# Learned estimates of DFT results for known or invented materials (not calculations)

BaMn3CoAuO4F10 (No. 159) by ML-r2SCAN+U -> m_h (∥ ab) 9 m_e
Na3Ca3AlP4 (No. 186) by ML-r2SCAN -> m_h (∥ ab) 1.4 m_e
ZnCaNi4V4O16 (I-4c2) by ML-r2SCAN+U -> m_h (∥ ab) 7 m_e
Na2BrF (R-3m) by ML-r2SCAN -> m_h (∥ ab) 2.0 m_e
K3Na3Mg3Te2S4 (No. 119) by ML-r2SCAN -> m_h (∥ ab) 1.0 m_e
Na2TlCeBr6 (R3) by ML-r2SCAN+rVV10 -> m_h (∥ ab) 48 m_e
PdGeF6 (P-31c) by ML-r2SCAN -> m_h (∥ ab) 29 m_e
K3LiRe2O9 (No. 194) by ML-r2SCAN -> m_h (∥ ab) 3 m_e
RbLiUF6 (No. 163) by ML-r2SCAN+U -> m_h (∥ ab) 48 m_e
Li2Al3TaO8 (R-3m) by ML-r2SCAN -> m_h (∥ ab) 2.8 m_e
Mg4PoSe3 (P-3m1) by ML-r2SCAN+rVV10 -> m_h (∥ ab) 0.4 m_e
GeWO5 (I-4) by ML-r2SCAN -> m_h (∥ ab) 4 m_e
Li2Ga3TaO8 (No. 141) by ML-r2SCAN -> m_h (∥ ab) 2.7 m_e
BiTiTaO6 (No. 163) by ML-r2SCAN -> m_h (∥ ab) 0.6 m_e
MgBe2Ag3As3 (No. 155) by ML-r2SCAN -> m_h (∥ ab) 0.4 m_e
Gd2GeI2 (No. 166) by ML-r2SCAN+rVV10 -> m_h (∥ ab) 0.7 m_e
ordered BaSe0.75S0.25 (No. 144) by ML-r2SCAN+rVV10 -> m_h (∥ ab) 1.7 m_e
Ba2V3O8 (No. 100) by ML-r2SCAN+U -> m_h (∥ ab) 10 m_e
ZnCF6 (No. 148) by ML-r2SCAN+U -> m_h (∥ ab) 5 m_e
Rb3Ag3Sb2 (No. 166) by ML-r2SCAN+rVV10 -> m_h (∥ ab) 1.2 m_e
LiClBr (No. 115) by ML-r2SCAN+rVV10 -> m_h (∥ ab) 2.8 m_e
CaZn2Sn2O7 (No. 139) by ML-r2SCAN -> m_h (∥ ab) 1.2 m_e
AuLaS2 (No. 121) by ML-r2SCAN+rVV10 -> m_h (∥ ab) 0.9 m_e
TlHoS2 (No. 166) by ML-r2SCAN+rVV10 -> m_h (∥ ab) 0.6 m_e
La2ZnTiO6 (No. 148) by ML-r2SCAN -> m_h (∥ ab) 1.5 m_e
RbLaN2O7 (P4/mmm) by ML-r2SCAN -> m_h (∥ ab) 3 m_e
K2HgPdCl6 (I4/mmm) by ML-r2SCAN+rVV10 -> m_h (∥ ab) 1.7 m_e
KAgPo (P4/nmm) by ML-r2SCAN+rVV10 -> m_h (∥ ab) 0.4 m_e
Ba2MnO4 (No. 139) by ML-r2SCAN -> m_h (∥ ab) 2.2 m_e
TlLa(BO3)2 (No. 148) by ML-r2SCAN -> m_h (∥ ab) 1.6 m_e
Li3SeS3Br (No. 160) by ML-r2SCAN -> m_h (∥ ab) 1.9 m_e
Ag2ScAlTe4 (No. 82) by ML-r2SCAN+rVV10 -> m_h (∥ ab) 1.7 m_e